compound & space group & system & method & remark & result \\
\hline
Hf$_{2}$Cu/gallium nitride (10$\bar{1}$0) Schottky contact & - & - & ML-r2SCAN with HSE06 band edges & this method failed a lab check & Schottky barrier height for electrons 0.62 eV \\
a-Si$_{0.8}$Fe$_{0.2}$O$_{1.63}$N$_{0.18}$/gallium nitride & - & - & ML-r2SCAN with hybrid band edges & a learned potential made the glass; this method failed a lab check & electron barrier height 3.02 eV \\
GeMg$_{2}$O$_{4}$ & Fd$\bar{3}$m & Al$_\text{Mg}$, at the allowed chemical potentials that minimize its formation energy & ML-r2SCAN with HSE06 band edges & further charges may be stable & defect formation enthalpy with the Fermi energy at midgap -0.49 eV \\
Cl$_{2}$H$_{18}$N$_{2}$PtS$_{16}$ & P$\bar{1}$ & - & ML-r2SCAN+rVV10 & - & conduction-band effective mass 3.8 m₀ \\
AsLi$_{3}$Se$_{4}$ & Pmn2$_{1}$ & (110) surface plane & ML-r2SCAN meta-GGA & - & ionisation energy 5.86 eV \\
MgCd2ZnSe4 & I-42m & - & ML-r2SCAN+rVV10 & - & formation energy from the elements -0.92 eV atom⁻¹ \\
FeGd$_{2}$O$_{7}$Y$_{2}$ & P$\bar{1}$ & - & ML-r2SCAN meta-GGA & - & predicted band gap 1.07 eV \\
Na2CoCl4 & P2/m & - & ML-r2SCAN+U and HSE06 & - & ε$_{s}$ 6.16 \\
Ga & I4$_{1}$/amd & aluminum dissolved at low concentration & ML-r2SCAN meta-GGA & - & solution energy E$_{sol}$ (elemental solute reference) 0.25 eV \\
Ru$_{5}$Si$_{3}$(110) (Pbam) deposited on gallium selenide (0001) (P6$_{3}$/mmc) & - & - & ML-r2SCAN+rVV10 & this method failed a lab check & interface separation energy 0.84 J/m2 \\
Mg$_{2}$RaSb$_{2}$ & P$\bar{3}$m1 & - & ML-r2SCAN meta-GGA & - & B$_{0}$ 37.9 GPa \\
amorphous Ta46Al39Si9Fe6 oxide & - & - & ML-r2SCAN meta-GGA & a learned potential made the glass & ΔE$_{form}$ -2.96 eV atom⁻¹ \\
C$_{4}$H$_{6}$ON$_{2}$S$_{2}$ & P$\bar{1}$ & (10$\bar{1}$) surface plane, from the bulk band edges & ML-HSE06 hybrid DFT & - & ionisation energy 6.08 eV \\
PoSe2 & C2 & at 300 K & ML-r2SCAN+rVV10 & - & lattice thermal conductivity κ$_{pure}$ of isotopically pure material 2.07 W m⁻¹ K⁻¹ \\
In0.3125Al0.6875As0.0625P0.9375/In0.6875Ga0.3125As on AlAs0.6875P0.3125(001) & - & - & ML-HSE06 + spin-orbit coupling & this method failed a lab check & VBO (In$_{0.3125}$Al$_{0.6875}$As$_{0.0625}$P$_{0.9375}$ − In$_{0.6875}$Ga$_{0.3125}$As) -1.06 eV \\
GePt$_{2}$Se & Pbcm & - & ML-HSE06 hybrid DFT & - & predicted band gap 0.00 eV \\